ML-HSE06 gives RbSeO2F (P21/m) a predicted lowest direct energy gap with spin–orbit effects of 4.95 eV.
ML-r2SCAN predicts that Al5 In3 Se12 (Ia-3d) has a predicted lowest direct energy gap with spin–orbit effects of 1.31 eV.
ML-r2SCAN+rVV10 predicts that LaSb3Se6 (P21/m) has a predicted lowest direct energy gap with spin–orbit effects of 0.89 eV.
ML-r2SCAN gives Cs1 K2 Np1 O5 (Immm) a predicted lowest direct energy gap with spin–orbit effects of 0.99 eV.
ML-r2SCAN predicts that Ga1 Mg2 N4 Ta1 (P2/m) has a predicted lowest direct energy gap with spin–orbit effects of 1.26 eV.
ML-HSE06 predicts that KHLaO3 (Amm2) has a predicted lowest direct energy gap with spin–orbit effects of 4.71 eV.
ML-HSE06 gives Mg4GeS5 (R-3m) a predicted lowest direct energy gap with spin–orbit effects of 2.89 eV.
ML-HSE06 predicts that Al1 Cr2 Na3 S3 Te3 (Cc) has a predicted lowest direct energy gap with spin–orbit effects of 1.67 eV.
ML-HSE06 gives As4 Ir1 Sc1 (F-43m) a predicted lowest direct energy gap with spin–orbit effects of 1.01 eV.
ML-r2SCAN+rVV10 predicts that CaIn2Te4 (P-42m) has a predicted lowest direct energy gap with spin–orbit effects of 1.13 eV.
ML-HSE06 predicts that Ba1 Bi1 K1 O4 (I4mm) has a predicted lowest direct energy gap with spin–orbit effects of 2.87 eV.
ML-r2SCAN predicts that TeO3 (P6/mmm) has a predicted lowest direct energy gap with spin–orbit effects of 1.52 eV.
ML-r2SCAN predicts that Te2WO9 (P21) has a predicted lowest direct energy gap with spin–orbit effects of 2.62 eV.
ML-HSE06 gives Al6WO12 (R-3) a predicted lowest direct energy gap with spin–orbit effects of 4.52 eV.
ML-HSE06 gives O8 Pd1 Sr6 (Fm-3m) a predicted lowest direct energy gap with spin–orbit effects of 2.86 eV.
ML-HSE06 gives Cl6 Cs2 Ga1 Rb1 (Fm-3m) a predicted lowest direct energy gap with spin–orbit effects of 5.30 eV.